Surrogate-model predictions for known or invented materials (not first-principles results).

Al3Cu6Mn3Ni2Pd10 in P4/nmm / ML-DFT-r2SCAN / interband ε2 (3 eV): 10.7